Surrogate-model predictions

Task: estimate the estimated HSE06 result for Hf occupying one Zr site and Zn on the Zr sublattice side by side in monoclinic ZrO2 [P21/c].
Answer: binding energy, neutral complex from neutral partners 0.07 eV

Q: What does ML-predicted HSE06 give for Na on the Zn sublattice paired with the Lu-on-Zn substitution at nearest-neighbour distance in zinc-blende ZnS?
A: The energy gain upon Lu_Zn(+1) + Na_Zn(-1) → Lu_Zn–Na_Zn(0) is 0.46 eV.

Q: What does estimated HSE06 give for the first-neighbour pair formed by Na at a site normally held by Hf and Cu on the Zr sublattice in HfZrO4 [Pc] (an ordered alloy)?
A: The binding energy (positive if they attract) (Fermi level at the host's own trapped hole's level) is 0.98 eV.

Q: What does ML-estimated HSE06 give for the nearest-neighbour configuration of the As_Si substitutional defect and Sb on the C sublattice in 3C-SiC?
A: The binding energy in the neutral charge state is -0.37 eV.

Q: What does surrogate HSE06 give for the first-neighbour pair formed by a vacant Ge site and substitutional C on the O site in quartz-type GeO2?
A: The binding energy (positive if they attract) (between neutral defects) is 5.82 eV.

Task: estimate the ML-predicted HSE06 result for the Be_i-Li_i pair in zinc-blende GaP.
Answer: binding energy of the +1 complex 0.37 eV

Q: What does ML-estimated HSE06 give for the Ag_Ga-Na_i pair in wurtzite GaN [P63mc]?
A: The stabilization energy of the pair in Ag_Ga(-2) + Na_i(+1) → Ag_Ga–Na_i(-1) is 1.38 eV.

Task: estimate the ML-predicted HSE06 result for Cl on O's site next to interstitial Na in zircon, ZrSiO4.
Answer: binding energy for E_F pinned at the valence band's top -0.17 eV

Q: What does ML-HSE06 give for the 1NN complex of the Pd-on-Ge substitution with S on the Ge sublattice in Ge-I?
A: The binding energy (attraction positive) for Pd_Ge(-1) + S_Ge(+1) → Pd_Ge–S_Ge(0) is 1.53 eV.

Task: estimate the estimated HSE06 result for the F_i-N_i complex in 2H-MoS2 [P63/mmc].
Answer: E_B (neutral) 1.61 eV

Q: What does ML-predicted HSE06 give for one B atom in place of a host W atom directly beside Ta at a site normally held by W in 2H-WSe2 [P63/mmc]?
A: The binding energy (positive if they attract) (B_W(0) + Ta_W(-1) → B_W–Ta_W(-1)) is 0.24 eV.

Q: What does ML-predicted HSE06 give for Re on Al's site next to Re on Al's site in zinc-blende AlAs [F-43m]?
A: The binding energy (positive if they attract) (Re_Al(0) + Re_Al(0) → Re_Al–Re_Al(0)) is 0.51 eV.